Surrogate-model predictions

I41/a BaWO4(001) on Fm-3m KH(100)
functional: estimated r2SCAN+rVV10
work of separation: 0.44 J m-2

bcc W(100)/cubic ZrB₁₂(100) interface
functional: estimated r2SCAN+rVV10
work of separation: 5.28 J m-2

P63/mcm Ta5N6(0001) on Fm-3m PtSn2(110)
functional: estimated r2SCAN+rVV10
work of separation: 2.33 J m-2

trigonal MgCl₂(0001)/cubic CuI(110) interface
functional: estimated r2SCAN+rVV10
work of separation: 0.15 J m-2